Estimates, from a fitted model

# ML-estimated bandgap [eV]; ML-estimated thermal conductivity k [W m⁻¹ K⁻¹]; ML-estimated average volume per atom [Å³]; ML-estimated formation energy [eV atom⁻¹]
CaYb2S4 is 2.52 2.1 23.1 -2.25
HgSeBr is 2.23 0.49 29.0 -0.38
Sr<sub>6</sub>TeS<sub>5</sub> is 3.92 4.4 28.8 -2.37
CaGdIO<sub>2</sub> is 4.92 2.2 20.7 -3.15
magnesium copper telluride MgCuTe<sub>2</sub> is 0.80 7.7 26.9 -0.53
potassium mercury oxide K<sub>4</sub>HgO<sub>3</sub> is 2.51 1.9 21.9 -1.25
P<sub>2</sub>Te<sub>3</sub> is 1.03 1.6 27.5 0.04
NbAsO5 is 3.82 5.8 12.92 -2.15
Mg<sub>2</sub>N<sub>3</sub>V is 2.48 10 11.89 -1.06
Ba<sub>2</sub>AsInSe<sub>5</sub> is 2.01 0.58 29.0 -1.28
CoBr3 is 1.76 1.3 26.4 -0.59
HGaI<sub>3</sub> is 3.21 0.9 34.6 -0.45
cesium palladium lead bromide Cs<sub>14</sub>Pd<sub>3</sub>Pb<sub>2</sub>Br<sub>24</sub> is 1.85 0.33 40.4 -1.57
As<sub>0.1</sub>P<sub>0.9</sub> is 0.39 9 19.95 -0.04
K2V0.9Co0.1F6 [P-3m1] is 2.53 1.4 14.77 -3.13
SnTe0.28S0.72 is 0.80 0.74 26.8 -0.44